Properties predicted by machine learning

With ML-r²SCAN+rVV10, we obtain for a cubic boron arsenide (110)/cubic MgSe2 (100) stack (remark: this method failed a lab check) a work of separation W_sep of 0.74 J m⁻².
With ML-r²SCAN+rVV10, we obtain for a cubic YPd3 (100)/cubic barium stannate (110) stack (remark: this method failed a lab check) a work of separation W_sep of 2.40 J m⁻².
Calculations on a cubic boron phosphide (110)/cubic titanium cobalt antimonide (110) stack with ML-r²SCAN+rVV10 (remark: this method failed a lab check) yield a work of separation W_sep of 2.58 J m⁻².
With ML-r²SCAN+rVV10, we obtain for a rhombohedral LaCuO3 (10-14)/cubic indium phosphide (110) stack (remark: this method failed a lab check) a work of separation W_sep of 2.30 J m⁻².